Throughout this document, values are a machine-learned model's estimates of what the named functional would produce, not calculations or measurements. Some random noise has been added.

The ML-predicted r2SCAN+rVV10 value of the relaxed separation work (lower of the values for leaving the impurity on the film or on the substrate) for the Au(001)-on-Pd2Si(11-21) (Fe2P structure) interface carrying a sheet density of 7.5e14 N atoms per cm² (remark: this method has passed no lab check, and failed one on pairs that react) is 1.1 J/m2.
If you need the relaxed adhesion energy (work per area to split the interface, minimized over which surface keeps the impurity) for the interface between Cr(110) and N-ended antiperovskite-type Ti3AlN(001) containing 1.4e15 atoms/cm² of H (remark: this method has passed no lab check, and failed one on pairs that react), ML-predicted r2SCAN+rVV10 gives about 1.98 J/m2.
ML-predicted r2SCAN+rVV10 puts the relaxed work of separation (impurity left on the energetically preferred surface) for X1 oxyorthosilicate-type La2SiO5(-101) coated with In(101), with 4.8 atoms of O per square nanometre at the boundary (remark: this method failed a lab check: a work of adhesion's change between two substrates) at 0.71 J/m².
For the work of separation of the AgMg(110)/N-ended ε-Fe2N-type Ta2N(11-21) interface after the addition of 9.8e14 atoms/cm² of P (remark: this method has passed no lab check, and failed one on pairs that react), ML-predicted r2SCAN+rVV10 yields 1.34 J/m2.
This section concerns the RuAl(110)/rhenium diboride-type ReB2(10-10) junction incorporating 2.8 atoms of Cl per square nanometre (remark: this method has passed no lab check, and failed one on pairs that react), whose work of separation after relaxation in ML-predicted r2SCAN+rVV10 is about 1.73 J/m².
ML-predicted r2SCAN predicts the relaxed work of separation for an interface holding H impurities at 1.1e15 cm⁻² between W(110) and NbB(010) (CrB structure) (remark: not checked against measurements) to be 3.5 J/m2.
Result for a layer of Sc(0001) on a substrate of CrB-type VB(111) with 8.0 S atoms per square nanometre sandwiched between them (remark: this method has passed no lab check, and failed one on pairs that react), ML-predicted r2SCAN+rVV10 level, separation energy per unit area (after relaxation, impurity kept on the side that minimizes the energy): 0.99 J/m2.
[ML-predicted r2SCAN+rVV10] The relaxed film-substrate work of separation for an interface holding 1.3e15 B atoms per square centimetre between NiAl(110) and baddeleyite-type HfO2(111) (remark: this method failed a lab check: a work of adhesion's change between two substrates) is about 1.29 J/m2.
Note that the ML-predicted r2SCAN+rVV10 interfacial work of separation for the interface between Al(001) and C49-type HfSi2(111) containing N at 3.9 atoms per nm² (remark: this method has passed no lab check, and failed one on pairs that react) is about 1.81 J/m2.
The ML-predicted r2SCAN prediction for the interfacial work of separation (both surfaces relaxed, impurity retained by the one that binds it more strongly) of the Nb(110)/Ta2C(01-11) (anti-CdI2 structure) interface after the addition of Mn impurities at 9.2e14 cm⁻² (remark: not checked against measurements) is 4.5 J/m².
The ML-predicted r2SCAN+rVV10 prediction for the work of adhesion (energy per area to part the interface into relaxed surfaces, leaving the impurity where the energy is lower) of Sn(100) on rock salt-type VC(001) with 3.9 Al atoms per square nanometre between them (remark: this method has passed no lab check, and failed one on pairs that react) is 1.61 J/m².
The value we adopt for the ML-predicted r2SCAN interfacial work of separation (both surfaces relaxed, impurity retained by the one that binds it more strongly) of CuZn(110) bonded to A-type sesquioxide-type La2O3(0001) with B at a coverage of 1/4 ML in between (remark: not checked against measurements) is about 1.2 J/m2.
